| Crystal | Space group | Theory | Surface energy [J/m^2] |
|---|---|---|---|
| AlBe$_2$Ru$_2$(111) surface | I4/mmm | ML-r2SCAN+rVV10 | 2.80 |